CrPd3 (space group Pm-3m), (111) surface by ML-RPBE → energy of chlorine adsorption with the revised Perdew–Burke–Ernzerhof (RPBE) functional -1.05 eV
MgAg5Ga4 (space group P1) by ML-r2SCAN → Drude plasma energy ħΩ_p 5.94 eV